{"compound": "V3Pd contact to CdSe(0001)", "method": "ML-r2SCAN with HSE06 band edges", "remark": "this method failed a lab check", "electron injection barrier [eV]": -0.4}
{"compound": "Ta3Au contact to AlGaN2(000-1)", "method": "ML-r2SCAN with HSE06 band edges", "remark": "this method failed a lab check", "electron injection barrier [eV]": 1.8}
{"compound": "MoIr contact to BP(110)", "method": "ML-r2SCAN with HSE06 band edges", "remark": "this method failed a lab check", "electron injection barrier [eV]": 1.3}
{"compound": "CoSi2 on c-BN(001)", "method": "ML-r2SCAN with HSE06 band edges", "remark": "this method failed a lab check", "electron injection barrier [eV]": 3.1}
{"compound": "TiGa3 contact to ZnO(000-1)", "method": "ML-r2SCAN with HSE06 band edges", "remark": "this method failed a lab check", "electron injection barrier [eV]": 0.0}
{"compound": "NbGa3 contact to GaN(0001)", "method": "ML-r2SCAN with HSE06 band edges", "remark": "this method failed a lab check", "electron injection barrier [eV]": 1.4}
{"compound": "ErS contact to c-BN(001)", "method": "ML-r2SCAN with HSE06 band edges", "remark": "this method failed a lab check; 4f levels left out", "electron injection barrier [eV]": 3.3}
{"compound": "TiNi3 contact to AlGaAs2(001)", "method": "ML-r2SCAN with HSE06 band edges", "remark": "this method failed a lab check", "electron injection barrier [eV]": 0.9}
{"compound": "ScCo contact to diamond(001)", "method": "ML-r2SCAN with HSE06 band edges", "remark": "this method failed a lab check", "electron injection barrier [eV]": 4.1}
{"compound": "ScNi contact to CdS(10-10)", "method": "ML-r2SCAN with HSE06 band edges", "remark": "this method failed a lab check", "electron injection barrier [eV]": -0.1}
{"compound": "RuB2 contact to InAlAs2(001)", "method": "ML-r2SCAN with HSE06 band edges", "remark": "this method failed a lab check", "electron injection barrier [eV]": 0.5}
{"compound": "RuB2 on GaP(001)", "method": "ML-r2SCAN with HSE06 band edges", "remark": "this method failed a lab check", "electron injection barrier [eV]": 1.2}
{"compound": "ZrC contact to Ga2AsSb(001)", "method": "ML-r2SCAN with HSE06 band edges", "remark": "this method failed a lab check", "electron injection barrier [eV]": 0.0}
{"compound": "Sc5Si3 contact to Si(001), with interfacial N", "method": "ML-r2SCAN with HSE06 band edges", "remark": "this method failed a lab check", "electron injection barrier [eV]": 0.2}
{"compound": "Hf5Sn3 contact to CdTe(110)", "method": "ML-r2SCAN with HSE06 band edges", "remark": "this method failed a lab check", "electron injection barrier [eV]": 0.0}
{"compound": "Pt3Te4 contact to ZnO(000-1)", "method": "ML-r2SCAN with HSE06 band edges", "remark": "this method failed a lab check", "electron injection barrier [eV]": 1.9}